Note: every value here is a machine-learned estimate of the named method's result; none was calculated or measured. Some random noise has been added.

For a layer of Ta(110) on a substrate of BaO-ended BaTiO3(001) (cubic perovskite structure) with 7.4e14 atoms/cm² of O sandwiched between them (remark: not checked against measurements), surrogate r2SCAN gives the work of separation (relaxed separated slabs minus the joined interface, per unit area, with the impurity on its preferred side) as 0.7 J/m².
The surrogate r2SCAN+rVV10 functional places the film-substrate work of separation (including relaxation, with the impurity remaining on the surface where it is more stable) for TiN(001) on VB(111) (CrB structure) with P at a coverage of 1/3 ML trapped beneath the film (remark: this method has passed no lab check, and failed one on pairs that react) at 0.9 J/m2.
Estimated relaxed adhesion energy (work per area to split the interface, minimized over which surface keeps the impurity) for Ni(001)/tetragonal zirconia-type ZrO2(101) with O at an areal density of 9.9 nm^-2 between film and substrate (remark: not checked against measurements) (surrogate r2SCAN): about 0.60 J/m².
Result for CuAu(101) bonded to Zr-ended ZrB2(0001) (aluminium diboride structure) with C at a dose of 7.7e14 cm^-2 in between (remark: not checked against measurements), surrogate r2SCAN level, impurity-modified work of separation: 2.1 J/m2.
With surrogate r2SCAN, the interfacial work of separation for the Ru(0001)-on-β-YF3-type YF3(001) interface carrying Cl at an areal density of 12.6 nm^-2 (remark: not checked against measurements) is 0.10 J/m².
Density functional theory with surrogate r2SCAN+rVV10 puts the work of separation (relaxed, with the impurity staying on whichever surface gives the lower energy) for Cr(110) on MnP-type NiGe(210) with Si at a coverage of 1/2 ML between them (remark: this method has passed no lab check, and failed one on pairs that react) at 2.81 J/m².
For CuPd(110)/La2SiO5(-101) (X1 oxyorthosilicate structure) with 13.8 O atoms per square nanometre between film and substrate (remark: not checked against measurements), the work of separation after relaxation expected from surrogate r2SCAN is 0.8 J/m2.
Our surrogate r2SCAN estimate of the relaxed work of separation for the RuAl(110)/LaAlO3(10-14) (rhombohedral perovskite structure) interface after the addition of 7.4 atoms of N per square nanometre (remark: not checked against measurements) is 1.5 J/m2.
Here the work of separation for the Ir(111)/wurtzite-type ZnO(10-10) stack with 9.9e14 Cr atoms per square centimetre between the layers (remark: this method failed a lab check: a work of adhesion's change between two substrates) is given by surrogate r2SCAN+rVV10 as 2.91 J/m2.
Method: surrogate r2SCAN+rVV10; property: work of separation (relaxed, with the impurity staying on whichever surface gives the lower energy); structure: the Na(110)/BaO(001) (rock salt structure) junction incorporating 1.60 ML of F (remark: this method failed a lab check: a work of adhesion's change between two substrates); value: about 0.7 J/m².
The table lists the surrogate r2SCAN impurity-modified work of separation for the Nb(110)/TiO2-ended BaTiO3(001) (cubic perovskite structure) interface with N impurities at 7.4e14 cm⁻² (remark: not checked against measurements) as 2.1 J/m².
The short answer is that the surrogate r2SCAN+rVV10 film-substrate work of separation (including relaxation, with the impurity remaining on the surface where it is more stable) for the NiAl(110)/MoSi2(001) (molybdenum disilicide structure) stack with Mn impurities at 6.5e14 cm⁻² between the layers (remark: this method has passed no lab check, and failed one on pairs that react) is 3.4 J/m².
Turning to polar orthorhombic hafnia-type ZrO2(210) coated with TiAl(101), with 1.2e15 atoms/cm² of O at the boundary (remark: this method failed a lab check: a work of adhesion's change between two substrates), the surrogate r2SCAN+rVV10 relaxed work of separation amounts to about 1.5 J/m².
